ML estimates for materials that may not exist (not first-principles results).

crystal  symmetry  theory  Δn (long-wavelength limit)
orthorhombic NaPuMg₃TcN₆  Pmn2₁  ML-r2SCAN shifted to the HSE06 gap  0.150
triclinic ZnIn₂Se₂S₂  P1  ML-r2SCAN+rVV10 shifted to the HSE06 gap  0.053
orthorhombic Mn₆Br₅Cl₇  Amm2  ML-r2SCAN+rVV10 shifted to the HSE06 gap  0.048
monoclinic C₂₀H₈Br₂O₂  P2₁/c  ML-r2SCAN+rVV10 shifted to the HSE06 gap  0.75
monoclinic CsSiTe₃  Cc  ML-r2SCAN+rVV10 shifted to the HSE06 gap  0.39
tetragonal C₄H₂₀FO₄P  I4₁/a  ML-r2SCAN+rVV10 shifted to the HSE06 gap  0.0049
tetragonal Li₄Ni₄BiTeO₁₂  I-4  ML-r2SCAN+U shifted to the HSE06 gap  0.257
monoclinic SbBO₃  Cc  ML-r2SCAN+rVV10 shifted to the HSE06 gap  0.133
CsSb  P21/c  ML-r2SCAN+rVV10 shifted to the HSE06 gap  0.47
monoclinic Zn₂NiSO₆  C2/c  ML-r2SCAN+U shifted to the HSE06 gap  0.036
orthorhombic Ba₃Y₄Hf₃O₁₅  Pmmn  ML-r2SCAN shifted to the HSE06 gap  0.0170
tetragonal RbEuBeF₆  I4/m  ML-r2SCAN shifted to the HSE06 gap  0.0081
KLiCd3O4  Cm  ML-r2SCAN shifted to the HSE06 gap  0.063
triclinic N₆H₁₀  P-1  ML-r2SCAN+rVV10 shifted to the HSE06 gap  0.204
trigonal CaGe₂Se₃  P3m1  ML-r2SCAN+rVV10 shifted to the HSE06 gap  0.244
SrSiF6  R-3m  ML-r2SCAN shifted to the HSE06 gap  0.0102
monoclinic Lu₂Zr₃CuPb₃F₂₆  P2₁  ML-r2SCAN shifted to the HSE06 gap  0.0132
triclinic Li₃Hg₃FeO₈  P-1  ML-r2SCAN+U shifted to the HSE06 gap  0.67
triclinic Pd₇H₉CuSO₇P₂  P-1  ML-r2SCAN+rVV10 shifted to the HSE06 gap  0.223
monoclinic ScCr₂B₃O₁₅  C2/c  ML-r2SCAN+U shifted to the HSE06 gap  0.079
orthorhombic GdV₂O₄  Fddd  ML-r2SCAN+U shifted to the HSE06 gap  0.46
monoclinic BaTa₂Se₄  P2₁/c  ML-r2SCAN+rVV10 shifted to the HSE06 gap  0.60
triclinic SrSnWS₆  P1  ML-r2SCAN shifted to the HSE06 gap  0.200
monoclinic Cr₂Ga₄SiAg₂Se₉  C2/m  ML-r2SCAN shifted to the HSE06 gap  0.206
BaTiV2O8  P-3m1  ML-r2SCAN shifted to the HSE06 gap  0.034
orthorhombic K₃WSi₂O₇  Cmcm  ML-r2SCAN shifted to the HSE06 gap  0.0223
orthorhombic MnAlBO₅  Pnnm  ML-r2SCAN+U shifted to the HSE06 gap  0.170
rhombohedral La₃Mg₂CrS₈  R-3m  ML-r2SCAN shifted to the HSE06 gap  0.040
tetragonal KTaCl₂F₄  P4₂/mcm  ML-r2SCAN shifted to the HSE06 gap  0.075
monoclinic CsRb₂PaO₄  C2/m  ML-r2SCAN shifted to the HSE06 gap  0.096
RbAsCs  Pmma  ML-r2SCAN+rVV10 shifted to the HSE06 gap  0.39
monoclinic Rb₇Co₄F₁₅  P2₁  ML-r2SCAN+U shifted to the HSE06 gap  0.0040